Task: estimate the ML-r2SCAN result for Cu₆Ni₂SnS₈ (copper nickel tin sulfide) [P4̄m2].
Answer: magnetic polarization J 0.012 T

Task: estimate the ML-r2SCAN+U result for Fe₇Si₄Ni₂PtO₂₀ [P4̄m2].
Answer: magnetic polarization J 0.042 T